{"compound": "AlPu3", "space_group": "Pm-3m", "method": "ML-DFT-r2SCAN", "bulk elastic modulus [GPa]": 50.3}
{"compound": "Ni(111)/Zr-ended ZrB2(0001) interface", "method": "ML-r²SCAN+rVV10", "remark": "this method failed a lab check", "interfacial cleavage energy [J m⁻²]": 5.07}
{"compound": "PdPt12Rh3", "space_group": "P4/mmm", "method": "ML-DFT-r2SCAN", "E_f [eV atom⁻¹]": -0.02}
{"compound": "TaSe2/1L GeS contact", "method": "ML-r²SCAN+rVV10 with HSE06 band edges", "remark": "this method failed a lab check", "Ec − EF at the interface [eV]": 2.13}
{"compound": "amorphous Si80N20 oxynitride with 81% N", "method": "ML-DFT-r2SCAN", "remark": "a learned potential made the glass", "static k value": 9.1}
{"compound": "Cu2ZnSnSe4 (CZTSe)", "space_group": "I-4", "system": "Sb substituting for Sn (Sb_Sn)", "method": "ML-DFT-HSE06", "remark": "further charges may be stable", "(0/-) CTL above the VBM [eV]": 0.90}
{"compound": "AsMo4", "space_group": "I4/m", "method": "ML-DFT-r2SCAN", "E_f [eV atom⁻¹]": 0.00}
{"compound": "Cu4P2Y", "space_group": "P42/mnm", "system": "interstitial Cu (Cu_i) diffusion, path: the easiest", "method": "ML-r²SCAN on a learned potential's paths", "activation energy for migration [eV]": 0.23}